Machine-learning estimates, not calculations

P63/mmc NiSb(10-11) on P-3m1 Ge2Sb2Te5(0001) by ML-r2SCAN+rVV10 (remark: this method failed a lab check: work of separation) → work of separation (WoS) 1.1 J m⁻²
ZnSiAs2(100) (I-42d) covered by PtAl(100) (P2_13) by ML-r2SCAN+rVV10 (remark: this method failed a lab check: work of separation) → work of separation (WoS) 1.5 J m⁻²